orthorhombic CaTiO$_{3}$(001)/monoclinic Bi$_{2}$In$_{4}$S$_{9}$(001) interface | ML-r2SCAN+rVV10 with HSE06 band edges | VBM of CaTiO$_{3}$ relative to Bi$_{2}$In$_{4}$S$_{9}$: -1.79 eV